ML estimates for real and hypothetical materials

1. InAlAs (50% In)/In₀.₆₈₇₅Ga₀.₃₁₂₅As₀.₃₇₅Sb₀.₆₂₅ heterojunction (substrate: InP(001)): ML-HSE06+SOC (remark: this method failed a lab check) Ec(In₀.₆₈₇₅Ga₀.₃₁₂₅As₀.₃₇₅Sb₀.₆₂₅) - Ec(In₀.₅Al₀.₅As) -0.24 eV
2. In0.5Al0.125Ga0.375As/Al0.9375Ga0.0625As0.625Sb0.375 on InP(001): ML-HSE06+SOC (remark: this method failed a lab check) Ec(Al₀.₉₃₇₅Ga₀.₀₆₂₅As₀.₆₂₅Sb₀.₃₇₅) - Ec(In₀.₅Al₀.₁₂₅Ga₀.₃₇₅As) 0.71 eV
3. In₀.₅₆₂₅Ga₀.₄₃₇₅As₀.₈₇₅P₀.₁₂₅/In₀.₀₆₂₅Al₀.₆₂₅Ga₀.₃₁₂₅As heterojunction (substrate: GaAs(001)): ML-HSE06+SOC (remark: this method failed a lab check) Ec(In₀.₀₆₂₅Al₀.₆₂₅Ga₀.₃₁₂₅As) - Ec(In₀.₅₆₂₅Ga₀.₄₃₇₅As₀.₈₇₅P₀.₁₂₅) 0.67 eV
4. CdMgS (43.75% Cd)/InAlP (25% In) heterojunction (substrate: GaAs(110)): ML-HSE06+SOC (remark: this method failed a lab check) Ec(In₀.₂₅Al₀.₇₅P) - Ec(Cd₀.₄₃₇₅Mg₀.₅₆₂₅S) 0.19 eV
5. SiGe (78.125% Ge)/In₀.₅₆₂₅Al₀.₁₂₅Ga₀.₃₁₂₅P heterojunction (substrate: InP(001)): ML-HSE06+SOC (remark: this method failed a lab check) Ec(In₀.₅₆₂₅Al₀.₁₂₅Ga₀.₃₁₂₅P) - Ec(Si₀.₂₁₈₇₅Ge₀.₇₈₁₂₅) 0.36 eV
6. Si/Si0.71875Ge0.28125 on InP(110): ML-HSE06+SOC (remark: this method failed a lab check) Ec(Si₀.₇₁₈₇₅Ge₀.₂₈₁₂₅) - Ec(Si) 0.10 eV
7. InGaAs (93.75% In)/AlAsP (31.25% P) heterojunction (substrate: AlAs(001)): ML-HSE06+SOC (remark: this method failed a lab check) Ec(AlAs₀.₆₈₇₅P₀.₃₁₂₅) - Ec(In₀.₉₃₇₅Ga₀.₀₆₂₅As) 0.61 eV
8. Al₀.₈₇₅Ga₀.₁₂₅P₀.₆₈₇₅Sb₀.₃₁₂₅/In₀.₀₆₂₅Al₀.₉₃₇₅As₀.₈₇₅Sb₀.₁₂₅ heterojunction (substrate: InP(001)): ML-HSE06+SOC (remark: this method failed a lab check) Ec(In₀.₀₆₂₅Al₀.₉₃₇₅As₀.₈₇₅Sb₀.₁₂₅) - Ec(Al₀.₈₇₅Ga₀.₁₂₅P₀.₆₈₇₅Sb₀.₃₁₂₅) 0.22 eV
9. MgSSe (18.75% Se)/GeSn (12.5% Sn) heterojunction (substrate: Ge(110)): ML-HSE06+SOC (remark: this method failed a lab check) Ec(Ge₀.₈₇₅Sn₀.₁₂₅) - Ec(MgS₀.₈₁₂₅Se₀.₁₈₇₅) -0.67 eV
10. ZnS0.3125Se0.1875Te0.5/In0.75Al0.25P on InP(001): ML-HSE06+SOC (remark: this method failed a lab check) Ec(In₀.₇₅Al₀.₂₅P) - Ec(ZnS₀.₃₁₂₅Se₀.₁₈₇₅Te₀.₅) -0.26 eV
11. GaAs/In0.5Al0.5As0.625P0.375 on GaAs(001): ML-HSE06+SOC (remark: this method failed a lab check) Ec(In₀.₅Al₀.₅As₀.₆₂₅P₀.₃₇₅) - Ec(GaAs) 0.23 eV
12. In₀.₄₃₇₅Ga₀.₅₆₂₅As₀.₄₃₇₅Sb₀.₅₆₂₅/In₀.₃₇₅Al₀.₃₁₂₅Ga₀.₃₁₂₅As heterojunction (substrate: In₀.₆₂₅Al₀.₃₇₅As(001)): ML-HSE06+SOC (remark: this method failed a lab check) Ec(In₀.₃₇₅Al₀.₃₁₂₅Ga₀.₃₁₂₅As) - Ec(In₀.₄₃₇₅Ga₀.₅₆₂₅As₀.₄₃₇₅Sb₀.₅₆₂₅) -0.02 eV
13. GaAsP (6.25% P)/In₀.₅₆₂₅Ga₀.₄₃₇₅As₀.₃₁₂₅P₀.₆₈₇₅ heterojunction (substrate: GaAs₀.₀₆₂₅Sb₀.₉₃₇₅(001)): ML-HSE06+SOC (remark: this method failed a lab check) Ec(In₀.₅₆₂₅Ga₀.₄₃₇₅As₀.₃₁₂₅P₀.₆₈₇₅) - Ec(GaAs₀.₉₃₇₅P₀.₀₆₂₅) 0.18 eV
14. InAsSb (25% Sb)/In₀.₆₂₅Ga₀.₃₇₅As₀.₈₁₂₅Sb₀.₁₈₇₅ heterojunction (substrate: GaSb(001)): ML-HSE06+SOC (remark: this method failed a lab check) Ec(In₀.₆₂₅Ga₀.₃₇₅As₀.₈₁₂₅Sb₀.₁₈₇₅) - Ec(InAs₀.₇₅Sb₀.₂₅) 0.02 eV
15. InGaP (93.75% In)/GaAsP (18.75% P) heterojunction (substrate: GaAs(001)): ML-HSE06+SOC (remark: this method failed a lab check) Ec(GaAs₀.₈₁₂₅P₀.₁₈₇₅) - Ec(In₀.₉₃₇₅Ga₀.₀₆₂₅P) 0.25 eV
16. Ge/SiSn (6.25% Sn) heterojunction (substrate: Si₀.₅Ge₀.₅(110)): ML-HSE06+SOC (remark: this method failed a lab check) Ec(Si₀.₉₃₇₅Sn₀.₀₆₂₅) - Ec(Ge) -0.32 eV
17. InGaAs (81.25% In)/InAlAs (75% In) heterojunction (substrate: InAs(001)): ML-HSE06+SOC (remark: this method failed a lab check) Ec(In₀.₇₅Al₀.₂₅As) - Ec(In₀.₈₁₂₅Ga₀.₁₈₇₅As) 0.31 eV
18. InGaAs (12.5% In)/Cd₀.₁₂₅Mg₀.₈₇₅S₀.₆₂₅Se₀.₃₇₅ heterojunction (substrate: GaAs(001)): ML-HSE06+SOC (remark: this method failed a lab check) Ec(Cd₀.₁₂₅Mg₀.₈₇₅S₀.₆₂₅Se₀.₃₇₅) - Ec(In₀.₁₂₅Ga₀.₈₇₅As) 0.46 eV
19. Al0.5Ga0.5P/AlAs0.125P0.875 on GaAs(001): ML-HSE06+SOC (remark: this method failed a lab check) Ec(AlAs₀.₁₂₅P₀.₈₇₅) - Ec(Al₀.₅Ga₀.₅P) -0.18 eV
20. InAlAs (25% In)/InAlAs (75% In) heterojunction (substrate: AlP₀.₈₁₂₅Sb₀.₁₈₇₅(001)): ML-HSE06+SOC (remark: this method failed a lab check) Ec(In₀.₇₅Al₀.₂₅As) - Ec(In₀.₂₅Al₀.₇₅As) -0.36 eV
21. In₀.₈₁₂₅Ga₀.₁₈₇₅As₀.₄₃₇₅P₀.₅₆₂₅/Al₀.₅₆₂₅Ga₀.₄₃₇₅As₀.₃₁₂₅P₀.₆₈₇₅ heterojunction (substrate: GaAs(001)): ML-HSE06+SOC (remark: this method failed a lab check) Ec(Al₀.₅₆₂₅Ga₀.₄₃₇₅As₀.₃₁₂₅P₀.₆₈₇₅) - Ec(In₀.₈₁₂₅Ga₀.₁₈₇₅As₀.₄₃₇₅P₀.₅₆₂₅) 0.33 eV
22. AlGaN (50% Al)/In₀.₁₂₅Al₀.₁₈₇₅Ga₀.₆₈₇₅N heterojunction (substrate: GaN(101̄0)): ML-HSE06+SOC (remark: this method failed a lab check) Ec(In₀.₁₂₅Al₀.₁₈₇₅Ga₀.₆₈₇₅N) - Ec(Al₀.₅Ga₀.₅N) -0.64 eV
23. GaP/In0.1875Al0.8125P on In0.6875Al0.3125P(001): ML-HSE06+SOC (remark: this method failed a lab check) Ec(In₀.₁₈₇₅Al₀.₈₁₂₅P) - Ec(GaP) -0.05 eV
24. InGaSb (12.5% In)/In₀.₂₅Al₀.₇₅As₀.₆₈₇₅Sb₀.₃₁₂₅ heterojunction (substrate: GaSb(001)): ML-HSE06+SOC (remark: this method failed a lab check) Ec(In₀.₂₅Al₀.₇₅As₀.₆₈₇₅Sb₀.₃₁₂₅) - Ec(In₀.₁₂₅Ga₀.₈₇₅Sb) 0.18 eV
25. GaAs/Al₀.₇₅Ga₀.₂₅As₀.₃₇₅P₀.₆₂₅ heterojunction (substrate: GaAs(001)): ML-HSE06+SOC (remark: this method failed a lab check) Ec(Al₀.₇₅Ga₀.₂₅As₀.₃₇₅P₀.₆₂₅) - Ec(GaAs) -0.07 eV
26. InAs/Al0.375Ga0.625As0.875Sb0.125 on GaAs(110): ML-HSE06+SOC (remark: this method failed a lab check) Ec(Al₀.₃₇₅Ga₀.₆₂₅As₀.₈₇₅Sb₀.₁₂₅) - Ec(InAs) 0.86 eV
27. GaAsSb (81.25% Sb)/InAlAs (50% In) heterojunction (substrate: InP(110)): ML-HSE06+SOC (remark: this method failed a lab check) Ec(In₀.₅Al₀.₅As) - Ec(GaAs₀.₁₈₇₅Sb₀.₈₁₂₅) -0.20 eV
28. AlGaN (18.75% Al)/In₀.₁₂₅Al₀.₇₅Ga₀.₁₂₅N heterojunction (substrate: In₀.₃₇₅Ga₀.₆₂₅N(0001)): ML-HSE06+SOC (remark: this method failed a lab check) Ec(In₀.₁₂₅Al₀.₇₅Ga₀.₁₂₅N) - Ec(Al₀.₁₈₇₅Ga₀.₈₁₂₅N) 0.35 eV
29. AlP/AlGaAs (25% Al) heterojunction (substrate: GaAs(001)): ML-HSE06+SOC (remark: this method failed a lab check) Ec(Al₀.₂₅Ga₀.₇₅As) - Ec(AlP) 0.53 eV
30. In0.3125Ga0.6875As0.125Sb0.875/GaSb on GaSb(001): ML-HSE06+SOC (remark: this method failed a lab check) Ec(GaSb) - Ec(In₀.₃₁₂₅Ga₀.₆₈₇₅As₀.₁₂₅Sb₀.₈₇₅) 0.25 eV
31. CdSSe (12.5% Se)/ZnTe heterojunction (substrate: GaSb(110)): ML-HSE06+SOC (remark: this method failed a lab check) Ec(ZnTe) - Ec(CdS₀.₈₇₅Se₀.₁₂₅) 1.39 eV
32. InGaAs (12.5% In)/InGaAs (81.25% In) heterojunction (substrate: In₀.₇₅Al₀.₂₅As(001)): ML-HSE06+SOC (remark: this method failed a lab check) Ec(In₀.₈₁₂₅Ga₀.₁₈₇₅As) - Ec(In₀.₁₂₅Ga₀.₈₇₅As) -0.19 eV